# Values estimated by a neural network (not first-principles results)

monolayer ZrNCl on Pd(100) / ML-r2SCAN+rVV10 / unrelaxed interfacial cleavage energy: 0.57 J/m2
monolayer HfS2 on Tl(10-10) / ML-r2SCAN+rVV10 / unrelaxed interfacial cleavage energy: 0.50 J/m2